Formula	Space group	Case	Functional	Remark	Result
La2SnTe	R-3m, No. 166	-	ML-r2SCAN+rVV10	-	predicted band-gap energy 0.00 eV
Li2HgPoSe4	Pm, No. 6	-	ML-r²SCAN	-	shear elastic modulus 12.7 GPa
Ta9Co6N85 glass (at.%)	-	-	ML-r²SCAN	a learned potential made the glass; the modulus is about 15% above a fully relaxed glass's	E 52.6 GPa
Ge23Si11As10Se56 glass (at.%)	-	-	an ML model of a learned potential	-	density 4.00 g/cm³
Zn(0001) on top of SrO(001)	-	-	ML-r2SCAN+rVV10	this method failed a lab check	work of separation W_sep 0.81 J m⁻²
hexagonal MoS2(0001)/cubic GaN(100)	-	-	ML-r2SCAN+rVV10 with HSE06 band edges	-	valence-band edge of MoS2 above that of GaN 0.90 eV
Pnma Sr2Si(001) on I-42d CuInSe2(110)	-	-	ML-r2SCAN+rVV10 with HSE06 band edges	-	valence-band edge of Sr2Si above that of CuInSe2 0.54 eV
InGaAs2(100) [zincblende (110)]/CdTe(100), coincidence cell 3	-	-	ML-r2SCAN+rVV10 with HSE06 band edges	-	valence-band edge of InGaAs2 above that of CdTe 0.28 eV
SrAg31Te5	Cmcm	-	ML-r2SCAN+rVV10	-	E_f -0.09 eV/atom
K2NaGa2AsP2	C2/c, No. 15	-	ML-r²SCAN	without LO-TO splitting	highest phonon wavenumber at q = 0 (without LO–TO splitting) 340 cm⁻¹
Ti3SnO8	P2, No. 3	Cl dopant on an O site (Cl_O), at the defect's most favorable μ limit	ML-r2SCAN with HSE06 band edges	further charges may be stable	ΔHf (EF = E_VBM + Eg/2) 0.99 eV
β-Ga1.75In0.25O3–β-Ga1.25Al0.75O3 heterointerface (substrate: β-La2O3(010))	-	-	an ML model of a dielectric-dependent hybrid+SOC	this method failed a lab check	conduction-band edge of β-Al0.75Ga1.25O3 above that of β-In0.25Ga1.75O3 0.82 eV
MgZr5Ru6	Immm, No. 71	-	ML-r²SCAN	-	ħω_p 4.68 eV
interface between crystalline Mo3ZrN4 and a-HfSiO4	-	-	ML-r²SCAN	a learned potential made the glass	unrelaxed interfacial separation energy per unit area 1.36 J m⁻²
Na3Ce2YS6	C2/m	-	ML-DD-r2SCANH with spin-orbit coupling	-	predicted band-gap energy 3.17 eV
Ca3Al2V4Pd6	R-3m	-	ML-r²SCAN	-	predicted band-gap energy 0.00 eV
TiNi2Ga on diamond(001)	-	-	ML-r2SCAN with HSE06 band edges	this method failed a lab check	ΦBn 4.06 eV
GeSi2O6	C2/c, No. 15	F dopant on an O site (F_O)	ML-r2SCAN with HSE06 band edges	further charges may be stable	(0/−) level relative to the valence band maximum 4.40 eV
CuMg2AlS4	Pmn21, No. 31	Tm dopant on a Mg site (Tm_Mg), at the defect's most favorable μ limit	ML-r2SCAN with HSE06 band edges	further charges may be stable	ΔHf (EF = E_VBM + Eg/2) 1.31 eV
Cd2Mg(CO3)3	P212121	-	ML-DD-r2SCANH	-	predicted band-gap energy 7.43 eV
Ba3MgRuIrO9	P-3m1, No. 164	-	ML-r²SCAN	-	E_f -2.23 eV/atom
FeRh3Pt12	P4/mmm, No. 123	-	ML-r²SCAN	-	ħω_p 5.46 eV
Zn3BeSe4	P21, No. 4	-	ML-r2SCAN+rVV10	-	bulk modulus K 70 GPa
S dissolved in Au at 850 K	-	-	ML-r²SCAN	-	segregation free energy at grain boundaries (ΔF_seg) -0.64 eV